Estimates, from a fitted model

In addition, the ML-estimated E_g of Cu1 Sb1 Se6 Te2 is 0.58 electron volts.
Slide 4: Cu1 Ge1 S2 at a glance
ML-estimated band gap: 1.91 eV
The ML-estimated forbidden gap of Ge1 S4 Sn1 Tl2 is 2.03 eV.
Furthermore, KIn4.5Sc0.5Te8 exhibits an ML-estimated fundamental gap of 1.3 electronvolts.
# room-temperature ML-estimated fundamental gap for NaInS1.69Se0.31
value = '2.7 electron volts'
RT ML-estimated bandgap of Ag6 As4 S11: 2.5 electron-volts
The ML-estimated band-gap energy of PbCu0.92Mn0.08SF is 1.7 electron-volts (room temperature).
Actually the ML-estimated fundamental gap of F10 Sr1 Te12 is 1.46 electron volts.
This thesis concerns N0.75C0.25, which has an ML-estimated band gap of 3.85 electron volts.
OK so CuPd1.22Zn0.78InSe4 has an ML-estimated energy gap of 1.04 eV.
"Zn0.96Mn0.04I2","ML-estimated band gap","4.24 electron-volts"
It is known that Br1 Pd1 has an ML-estimated energy gap of 1.47 eV.